| Crystal | Method | Remark | Hole barrier from the first layer into the second [eV] |
|---|---|---|---|
| SrTiO3–Pb0.5Ba0.5SnO3 heterointerface, (001) orientation, at the in-plane lattice constant of SrTiO3 | an ML model of a dielectric-dependent hybrid with spin–orbit coupling | this method failed a lab check | 0.07 |
| KNbO3–Y0.5La0.5ScO3 heterointerface, (001) orientation, at the in-plane lattice constant of PbSn0.5Ti0.5O3 | an ML model of a dielectric-dependent hybrid with spin–orbit coupling | this method failed a lab check | 0.17 |
| PbTiO3–PbSnO3 heterointerface, (001) orientation, at the in-plane lattice constant of SrTiO3 | an ML model of a dielectric-dependent hybrid with spin–orbit coupling | this method failed a lab check | 0.59 |
| Sr0.5Pb0.5Zr0.75Hf0.25O3–NaSbO3 heterointerface, (001) orientation, at the in-plane lattice constant of KNbO3 | an ML model of a dielectric-dependent hybrid with spin–orbit coupling | this method failed a lab check | 1.47 |
| BaTi0.75Zr0.25O3–KTaO3 heterointerface, (001) orientation, at the in-plane lattice constant of AgTaO3 | an ML model of a dielectric-dependent hybrid with spin–orbit coupling | this method failed a lab check | 0.24 |
| SrHf0.5Ti0.5O3/LaScO3 on NaTaO3(001) | an ML model of a dielectric-dependent hybrid with spin–orbit coupling | this method failed a lab check | -0.27 |
| β-Ga1.5Al0.5O3–β-Al1.25In0.5Ga0.25O3 heterointerface, (001) orientation, at the in-plane lattice constant of β-Al0.75In0.5Ga0.75O3 | an ML model of a dielectric-dependent hybrid with spin–orbit coupling | this method failed a lab check | 0.23 |
| KSb0.75Ta0.25O3–PbHfO3 heterointerface, (001) orientation, at the in-plane lattice constant of KSbO3 | an ML model of a dielectric-dependent hybrid with spin–orbit coupling | this method failed a lab check | -1.37 |
| PbZr0.25Ti0.75O3/LaAl0.5Y0.5O3 on LaScO3(001) | an ML model of a dielectric-dependent hybrid with spin–orbit coupling | this method failed a lab check | 1.00 |
| La0.5Bi0.5GaO3/Sr0.5Pb0.5TiO3 on Ba0.5Pb0.5TiO3(001) | an ML model of a dielectric-dependent hybrid with spin–orbit coupling | this method failed a lab check | -0.39 |
| Pb0.5Ba0.5HfO3–AgNb0.75Ta0.25O3 heterointerface, (001) orientation, at the in-plane lattice constant of BaSn0.25Ti0.75O3 | an ML model of a dielectric-dependent hybrid with spin–orbit coupling | this method failed a lab check | -0.14 |
| YScO3–Pb0.5Ba0.5HfO3 heterointerface, (001) orientation, at the in-plane lattice constant of CaZrO3 | an ML model of a dielectric-dependent hybrid with spin–orbit coupling | this method failed a lab check | -0.39 |
| BiLuO3–PbSn0.25Hf0.75O3 heterointerface, (001) orientation, at the in-plane lattice constant of LaInO3 | an ML model of a dielectric-dependent hybrid with spin–orbit coupling | this method failed a lab check | 0.28 |
| BaGeO3–KNb0.5Ta0.5O3 heterointerface, (001) orientation, at the in-plane lattice constant of LaGaO3 | an ML model of a dielectric-dependent hybrid with spin–orbit coupling | this method failed a lab check | 0.37 |
| SrZr0.75Sn0.25O3/KTa0.5Nb0.5O3 on NaTa0.5Sb0.5O3(001) | an ML model of a dielectric-dependent hybrid with spin–orbit coupling | this method failed a lab check | -0.19 |
| β-Ga0.5Al1.5O3–β-Al0.5In0.25Ga1.25O3 heterointerface, (010) orientation, at the in-plane lattice constant of β-Al1.5Ga0.5O3 | an ML model of a dielectric-dependent hybrid with spin–orbit coupling | this method failed a lab check | -0.31 |
| PbZr0.5Ge0.5O3/La0.5Y0.5ScO3 on SrTiO3(001) | an ML model of a dielectric-dependent hybrid with spin–orbit coupling | this method failed a lab check | 0.76 |
| β-In0.25Al0.75GaO3–β-Ga1.5Al0.5O3 heterointerface, (010) orientation, at the in-plane lattice constant of β-Ga2O3 | an ML model of a dielectric-dependent hybrid with spin–orbit coupling | this method failed a lab check | -0.06 |
| β-Ga0.75Al1.25O3–β-Ga1.75In0.25O3 heterointerface, (010) orientation, at the in-plane lattice constant of β-Ga2O3 | an ML model of a dielectric-dependent hybrid with spin–orbit coupling | this method failed a lab check | -0.02 |
| LaLuO3–SrSnO3 heterointerface, (001) orientation, at the in-plane lattice constant of SrTiO3 | an ML model of a dielectric-dependent hybrid with spin–orbit coupling | this method failed a lab check | 1.31 |
| SrSn0.25Zr0.75O3–PbHfO3 heterointerface, (001) orientation, at the in-plane lattice constant of KTa0.5Nb0.5O3 | an ML model of a dielectric-dependent hybrid with spin–orbit coupling | this method failed a lab check | -1.27 |
| CaSn0.5Ge0.5O3/NaSbO3 on BiScO3(001) | an ML model of a dielectric-dependent hybrid with spin–orbit coupling | this method failed a lab check | 0.12 |
| AgNbO3–KNb0.5Ta0.5O3 heterointerface, (001) orientation, at the in-plane lattice constant of Ca0.5Pb0.5Zr0.5Sn0.5O3 | an ML model of a dielectric-dependent hybrid with spin–orbit coupling | this method failed a lab check | 0.62 |
| SrSnO3–CaTiO3 heterointerface, (001) orientation, at the in-plane lattice constant of BaSn0.5Ge0.5O3 | an ML model of a dielectric-dependent hybrid with spin–orbit coupling | this method failed a lab check | -0.81 |